Surrogate-model predictions:

Calculations on TiOCl3 (P21) with ML-r2SCAN+rVV10 yield a shear modulus of 8.2 GPa. Calculations on the (001) face of orthorhombic FeMo<sub>2</sub>C<sub>2</sub> (Cmcm) with ML-RPBE yield a DFT (RPBE) adsorption energy for N* of -0.60 eV. Calculations on ML MoSSe (S side down) in contact with Pb (110) with ML-r2SCAN+rVV10 with HSE06 band edges (remark: this method failed a lab check) yield a Φ<sub>Bn</sub> of 0.22 eV. Calculations on OsGa3 (P42/mnm) with ML-HSE yield a high-frequency dielectric constant ε<sub>∞</sub> of 15.9. With ML-r2SCAN+rVV10, we obtain for orthorhombic Ca<sub>5</sub>Sm<sub>2</sub>O<sub>8</sub> (Cmcm) (remark: 4f levels left out) an estimated band-gap energy of 3.57 eV. Calculations on trigonal InMn<sub>2</sub>H<sub>6</sub> (P-31m) with ML-r2SCAN+U+rVV10 yield an estimated band-gap energy of 0.00 eV. With ML-HSEsol, we obtain for Zr3Pd4Bi2Sb2 (I-42m) an estimated band-gap energy of 0.65 eV. Calculations on monoclinic C<sub>2</sub>H<sub>8</sub>Cl<sub>2</sub>ZnN<sub>4</sub>S<sub>2</sub> (Cc) with ML-r2SCAN+rVV10 yield an electron effective mass of 2.36 mₑ.